# Predictions of a model fitted to DFT for known or invented materials (not simulated directly)

According to ML-DFT (r2SCAN), an Ir3Al/HfO2 stack, interfacial oxygen 4.5 nm⁻² (remark: a learned potential made the glass) has a W_sep (unrelaxed) of 3.18 J m-2. According to ML-DFT (r2SCAN), a crystalline NbPdC2/ZrO2 stack (remark: a learned potential made the glass) has a W_sep (unrelaxed) of 1.49 J m-2. At the ML-DFT (r2SCAN) level, Ir3Ba on amorphous SiO2 (remark: a learned potential made the glass) shows a W_sep (unrelaxed) of 1.35 J m-2. At the ML-DFT (r2SCAN) level, a crystalline Sn3Os/ZrO2 stack, interfacial oxygen 2 nm⁻² (remark: a learned potential made the glass) shows a W_sep (unrelaxed) of 1.40 J m-2. At the ML-DFT (r2SCAN) level, a BaLa/ZrO2 stack (remark: a learned potential made the glass) shows a W_sep (unrelaxed) of 3.13 J m-2. At the ML-DFT (r2SCAN) level, a crystalline RuC/HfO2 stack, interfacial oxygen 4.5 nm⁻² (remark: a learned potential made the glass) shows a W_sep (unrelaxed) of 2.71 J m-2. At the ML-DFT (r2SCAN) level, HfNi on amorphous HfO2 (remark: a learned potential made the glass) shows a W_sep (unrelaxed) of 3.53 J m-2. At the ML-DFT (r2SCAN) level, largely disordered PtIr on amorphous HfSiO4 (remark: a learned potential made the glass) shows a W_sep (unrelaxed) of 0.84 J m-2.